Task: estimate the ML-r2SCAN with HSE06's shift result for amorphous Ge24As15S42Se19 (remark: a learned potential made the glass; this method failed a lab check).
Answer: predicted optical gap E_opt from Tauc extrapolation 1.94 eV

Q: What does ML-DFT (r2SCAN) give for the (0 0 1) face of W3B4 [Immm, no. 71]?
A: The E_surf is 2.31 J/m^2.

Q: What does ML-r2SCAN with HSE06 band edges give for Ag3Sb on AlGaN2(0001) (remark: this method failed a lab check)?
A: The electron barrier height is 1.46 eV.

Task: estimate the ML-DFT (r2SCAN) result for Ca12Si7PbSe28 [C2/c].
Answer: conduction-band effective mass 1.34 m_0

Task: estimate the ML-r2SCAN+rVV10 result for Be4Ge6S9I6Cl2 [P63, no. 173].
Answer: shear modulus μ 9.6 GPa

Task: estimate the ML-r2SCAN+rVV10 with HSE06 band edges result for single-layer TiS3 supported on NbN(100) (remark: this method failed a lab check).
Answer: electron barrier height 0.08 eV

Q: What does an ML model of a dielectric-dependent hybrid + SOC give for the LaScO3–Y0.5La0.5ScO3 heterointerface on a (001) La0.5Bi0.5ScO3 substrate (remark: this method failed a lab check)?
A: The valence band step from La0.5Y0.5ScO3 to LaScO3 is -0.02 eV.

Task: estimate the ML-r2SCAN+rVV10 result for Sr4GaAs4 [P42/nmc, no. 137].
Answer: predicted VBM–CBM gap 0.00 eV

Q: What does ML-DFT (r2SCAN) give for melt-quenched amorphous Si0.8Y0.2OxNy (N/(N+O) = 0.34) (remark: a learned potential made the glass)?
A: The E_form is -2.37 eV/atom.

Task: estimate the ML-r2SCANh result for KAtO3 [R3m, no. 160].
Answer: formation energy -0.98 eV/atom

Q: What does ML-DFT (r2SCAN) give for MgIn2SiP3N [Fddd, no. 70]?
A: The bulk modulus B_0 is 79 GPa.

Q: What does ML-DFT (r2SCAN) give for Zr16Zn3FeBi3Au [P-1, no. 2] (remark: without LO-TO splitting)?
A: The highest Γ-point phonon frequency is 237 cm⁻¹.

Q: What does ML-DFT (r2SCAN) give for the (0 1 0) face of RuRh5Sb6 [P-1, no. 2]?
A: The vacuum work function is 4.78 eV.

Task: estimate the ML-DFT (r2SCAN) result for Be27TeS26 [P212121, no. 19].
Answer: ε_elec from r2SCAN 4.92

Q: What does ML-DFT (r2SCAN) give for the (1 1 1) face of BaCeAgSe3 [Cmcm, no. 63]?
A: The ionisation energy is 3.70 eV.

Task: estimate the ML-DFT (r2SCAN) result for Y at infinite dilution in fcc Cu.
Answer: ΔH_sol (elemental solute reference) 1.07 eV